* amorphous zirconium scandium aluminum zinc oxynitride (Zr0.58Sc0.19Al0.14Zn0.09O1.544N0.134): ML-r2SCAN+rVV10 (remark: a learned potential made the glass) formation energy -3.33 eV/atom
* Hg0.1875Zn0.3125Mg0.5S/In0.1875Al0.75Ga0.0625As0.625Sb0.375 on In0.5625Al0.4375P(001): ML-HSE06+SOC (remark: this method failed a lab check) electron barrier from the first layer into the second 0.38 eV
* orthorhombic CoNbO4 (space group Pbcn, No. 60), neutral vacant oxygen site, O-rich chemical potentials: ML-r2SCAN meta-GGA defect formation energy 3.54 eV
* amorphous Pb0.53Ge0.24S0.23: ML-r2SCAN+rVV10 (remark: a learned potential made the glass) density 7.17 g/cm³
* monoclinic S12Sb4Sc2SrTi (space group Cc, No. 9), temperature: 300: ML-r2SCAN meta-GGA mean lattice thermal conductivity with one isotope of each element at 300 K by the Boltzmann equation in r2SCAN 0.73 W/(m K)
* Tl2Cr3O12 (space group P-1): ML-r2SCAN+rVV10 shear modulus 15.4 GPa
* orthorhombic Na2Se4W (space group Pmn2_1, No. 31): ML-r2SCAN+rVV10 predicted band gap 1.42 eV
* monoclinic Mg7Sn4Sr3 (space group C2/m, No. 12): ML-r2SCAN+rVV10, from the Fermi surface mean plasma frequency 2.19 eV
* amorphous W0.89Pb0.11Ox: ML-r2SCAN+rVV10 (remark: a learned potential made the glass) Young's modulus 34.9 GPa
* tetragonal AgCa2Ge2 (space group P4/mbm, No. 127): ML-r2SCAN meta-GGA predicted band gap 0.00 eV
* tetragonal AsBa2PSc (space group P-4m2, No. 115), (112) surface: an ML model of the study of adsorption in HSE06+D4 (starting from r2SCAN's structures) adsorption energy of H by HSE06+D4 -0.99 eV
* β-(Al0.75In0.25)2O3/β-Al0.25In0.25Ga1.5O3 heterostructure grown on β-Ga2O3(010): an ML model of a dielectric-dependent hybrid+SOC (remark: this method failed a lab check) hole barrier from the first layer into the second -0.25 eV
* amorphous Al0.58Y0.26Sn0.16Ox: ML-r2SCAN with HSE06's shift (remark: a learned potential made the glass; this method failed a lab check) predicted Tauc gap 4.45 eV
* orthorhombic Be2CuN5P2 (space group C222_1, No. 20): ML-r2SCAN meta-GGA shear modulus 150 GPa
* rhombohedral Bi3S8Tl3U (space group R-3m, No. 166): ML-HSE06 hybrid DFT predicted band gap 1.44 eV
* Ba3CaPa2O9 (space group P-3m1), temperature: 300: ML-r2SCAN+rVV10 mean lattice thermal conductivity with one isotope of each element at 300 K by the Boltzmann equation in r2SCAN 2.04 W/(m K)
* Mn3Ca/amorphous Al2O3 interface: ML-r2SCAN meta-GGA (remark: a learned potential made the glass; this method failed a lab check) effective work function 3.28 eV
* monoclinic N4OTi4 (space group Cm, No. 8): ML-r2SCAN meta-GGA energy of formation -2.06 eV per atom
* orthorhombic C9H13N5O3 (space group Imm2, No. 44): ML-r2SCAN+rVV10 shear modulus 6.8 GPa
* Si0.0625Ge0.9375/Si0.875Ge0.125 on Ge(001): ML-HSE06+SOC (remark: this method failed a lab check) hole barrier from the first layer into the second 0.42 eV
* amorphous Mg0.47Si0.41Ta0.12Ox: ML-r2SCAN meta-GGA (remark: a learned potential made the glass) formation energy -2.93 eV/atom
* Zr5SnBi3 (space group P63/mcm): ML-r2SCAN meta-GGA predicted band gap 0.00 eV
* SnSe monolayer on a graphite electrode: ML-r2SCAN+rVV10 unrelaxed work of separation 0.35 J/m²
* Mg6In2Sn3Br18Cl2 (space group Amm2): ML-r2SCAN+rVV10 bulk modulus 20.6 GPa